These calculated values have been blurred a little, so none is exact.

In the case of Ga substituting for Si in the film (site 10, 5 Ti and 3 Si neighbors) of the amorphous Ti₀.₅₀Si₀.₅₀/Si contact (wide sample 6), the E_seg relative to the bulk from approximate HSE06 + SOC is -1.2 eV.
We consider La migration by the vacancy mechanism in TiO2 (I41/amd, anatase, on Ti's site, paired with a vacancy of Ti, charge -5), for which the approximate HSE06 ΔE_m ([1 0 0] direction) is about 2.4 eV.
We consider Al0.75Ga0.25As/In0.625Al0.375As0.125P0.875 on GaAs(001), for which the approximate HSE06 + SOC conduction band offset ΔE_c (positive if lower in the first layer) is about -0.03 eV.
Modelling the Si₀.₇₅Ge₀.₂₅/Si(001) heterojunction with Sb on an interfacial Ge or Si site (1.69×10¹⁴ per cm²) (remark: the alloy is an ordered stand-in) with approximate r2SCAN, one finds that the substitutional impurity energy in the third atomic plane of silicon, referenced to the principal interface site is 0.02 eV.
For Mo with Os in solid solution (400 K), the E_seg at the most stable site at the approximate r2SCAN level of theory is about -1.38 eV.
According to approximate r2SCAN+rVV10 with HSE06 band edges, the conduction band offset ΔE_c (positive if lower in the substrate) for F-43m CdSe(110) deposited on R-3m KBiS₂(10-14) equals about -0.08 eV.
Method: approximate r2SCAN; property: E_seg at the most stable site; structure: Tl in Pt at 750 K; value: -0.8 eV.
In this work, the highest transition state energy for dopant hopping for the Ga–vacancy pair moving on the La sublattice in hexagonal La₂O₃ (P-3m1, q=-3) at the approximate HSE06 level is about 1.60 eV.
The binding energy E_b for neutral pair from neutral constituents (energy cost of separating the pair) that approximate HSE06 assigns to a defect pair of a Si-on-C antisite and Al incorporated on the Si sublattice (Si_{C}–Al_{Si}) in 4H-SiC (P6₃mc) is about 0.59 eV.
The ΔE_m ([0 0 1] direction) obtained with approximate r2SCAN for diffusion of interstitial B in monoclinic HfO₂ (P2₁/c, q=+3) is 0.71 eV.
We consider La on Hf's site next to interstitial Cu in monoclinic HfO2 (P21/c), for which the approximate HSE06 metastable E_CBM - E(0/-1) is 0.51 eV.
For the valence band offset ΔE_v (positive if lower in the second layer) of the junction between Al₀.₃₇₅Ga₀.₆₂₅P₀.₅Sb₀.₅ and In₀.₀₆₂₅Al₀.₇₅Ga₀.₁₈₇₅As₀.₅P₀.₅ on a (110) GaAs substrate, approximate HSE06 + SOC yields 0.69 eV.
